Machine-learning estimates, not calculations

compound; symmetry; case; functional; result
monoclinic ZrO2; P21/c; vacancy left by a missing Zr atom and Cd substituting for Zr side by side; ML-predicted HSE06; charge-neutral pair binding energy 1.08 eV
β-Si3N4; -; nearest-neighbour pair of I on the N sublattice and one Ge atom in place of a host Si atom; ML-estimated HSE06; reaction energy gain for Ge_Si(-2) + I_N(0) → Ge_Si–I_N(-2) 1.44 eV
rhombohedral LaAlO3; R-3c; interstitial C next to interstitial O; estimated HSE06; stabilization energy of the pair in C_i(+4) + O_i(0) → C_i–O_i(+4) 0.41 eV
bixbyite Y2O3; -; complex of interstitial Cl and an interstitial N atom at nearest-neighbour separation; ML-estimated HSE06; energy gain upon Cl_i(0) + N_i(+1) → Cl_i–N_i(+1) 0.95 eV
bulk 2H-MoS2; -; Sb at a site normally held by Mo and Re occupying one Mo site on neighbouring sites; ML-HSE06; Fermi-level-dependent binding energy at the conduction band's bottom -0.07 eV
h-BN; P63/mmc; W substituting for B next to a V_N vacancy; surrogate HSE06; binding energy with the Fermi level at mid-gap 3.63 eV
β-Ga2O3; -; 1NN complex of the Ni-on-Ga substitution with Zn occupying one Ga site; surrogate HSE06; complex binding energy with E_F at mid-gap -0.34 eV
zinc-blende GaAs; -; nearest-neighbor pair of Zr substituting for Ga and substitutional Ga on the As sublattice; ML-estimated HSE06; E_B (neutral) 1.55 eV